crystal & symmetry & theory & threshold energy for direct absorption of 10 per micrometer [eV] \\
\hline
LiCaMgMnH8 & P1 & ML-r²SCAN shifted to the HSE06 gap & 4.78 \\